However they are worded, all statements below give machine-learned estimates of the named method's results, not calculations or measurements. Some random noise has been added.

The short answer is that the ML-predicted HSE06 binding energy Eb (neutral defects, positive = bound) for the S_Si-Re_Si associate in zinc blende Si0.5Ge0.5 (an ordered alloy) is 1.63 eV.
For the (V_B–Fᵢ) defect complex in zinc-blende BAs, the association energy (neutral defects, > 0 is attractive) expected from ML-predicted HSE06 is 3.3 eV.
Going by ML-predicted HSE06, the interstitial trapping energy (energy before capture minus energy after, neutral charge states throughout) for the defect in Si made by adding the Ti_i defect to a single Te2V defect should be 2.0 eV.
ML-predicted HSE06 binding energy Eb (energy released on pairing) for neutral defects for a nearest-neighbor As_{Ge}–Mn_{i} pair in Ge: 0.7 eV.
In the case of an interstitial B atom at the buried interface of VCoSi (relaxed from COD 8102916)-covered SiGe(110) (remark: an idealized interface), the segregation energy (final minus initial energy as the dopant leaves the semiconductor interior for the best interface site) from ML-predicted r2SCAN is -3.87 eV.
The predicted binding energy of the complex (positive means attraction) for neutral defects for the Mg–Pd complex (Mg_In–Pd_In) in zincblende InP, using ML-predicted HSE06, is about 0.22 eV.
Note that the ML-predicted r2SCAN impurity-modified work of separation for Pd(111)/VB(111) (CrB type) with Zr at a coverage of 0.19 ML between film and substrate (remark: not checked against measurements) is 2.97 J m-2.
For titanium in an interstitial position neighboring manganese in an interstitial position ($\mathrm{Ti_{i}}$–$\mathrm{Mn_{i}}$) in Si-I, the association energy (neutral pair from neutral constituents, isolated defects minus complex) expected from ML-predicted HSE06 is 1.4 eV.
If you need the pairing energy (neutral defects, positive = bound) for the Sc-Co pair (Sc_i–Co_Ge) in zinc-blende Si0.5Ge0.5 (an ordered alloy), ML-predicted HSE06 gives 2.6 eV.
